Predictions of a model fitted to DFT for possibly hypothetical materials (not simulated directly):

Within ML-r²SCAN+rVV10, the Au (110)/GeSe monolayer junction is found to have an unrelaxed work of separation W_sep of 1.1 J m⁻². Within ML-r²SCAN+rVV10, the PtTe/HfS₂ monolayer junction is found to have an unrelaxed work of separation W_sep of 0.3 J m⁻². the Sn (101)/SnSe monolayer junction was studied in ML-r²SCAN+rVV10, where its unrelaxed work of separation W_sep equals 0.5 J m⁻². Within ML-r²SCAN+rVV10, the Pt₃Sn (111)/Sb₂Te₃ monolayer junction is found to have an unrelaxed work of separation W_sep of 1.3 J m⁻².